Estimates, from a fitted model

Columns: ML-estimated band gap [eV]; ML-estimated shear modulus [gigapascals]
ZnGeSe2 (F-43m, No. 216): 1.60, 20
Nd2GaCoO6: 2.09, 80
K3Nb0.2Ta1.8Ag3S8: 2.47, 10
SrIn0.1Ga1.9Te4: 1.08, 16
Ca0.3Sr0.7BiO2Cl (Cmcm, No. 63): 3.49, 23
Y0.75Sc1.25MnS4: 2.08, 29
BaMnH9: 2.61, 19
SrPdI4O12: 1.91, 17
TmTlO3: 2.62, 54
Ba0.06La1.94TeO5: 4.06, 36
Y4GaBiS9: 1.99, 31
Zn1.1Cu0.9O: 1.94, 32
BiHgSeI3: 1.85, 9
La3TeBr0.06Cl2.94O6: 4.03, 36
SbBrO: 2.99, 15
LaGeSe3: 1.74, 22
FeTa1.61Sb0.39O6: 2.15, 80
ZrNbN3: 1.55, 110
Ba2MoO5: 3.48, 34
Cu2CdSnSe3.9S0.1: 0.95, 21
Sr4S0.1Mo0.9N4O: 2.00, 37
Cs2HgSnTe4: 1.11, 8
K2CsScCl6: 5.39, 10
Rb2SnBr5.87I0.13: 2.73, 6.4
ZrCs2Br2Cl4: 4.05, 7.6
TiH2MoO6: 3.29, 24
Al0.046La0.184In0.02Ga0.75N: 3.10, 80
La2MgNa2Sn4O12F2 (P2_1/c, No. 14): 4.11, 59
SrGe6N8: 2.83, 73
I0.99Br0.01: 1.24, 5.0
Cs3As0.2P0.8: 0.93, 5.4
Rb2BiP2S7: 2.07, 11